Machine-learning estimates, not calculations

ZnSe (space group F-43m), As_Se + V_Se complex, q = +1, zinc-blende; ML-predicted r2SCAN; diffusion barrier 1.63 eV